Predictions of a model fitted to DFT for known or invented materials.

With ML-vdW-DF-cx, we obtain for K$_{4}$Sb$_{3}$Br$_{3}$N$_{4}$F$_{2}$ (space group P4/mmm) a magnetic moment of 0.000 μB/atom.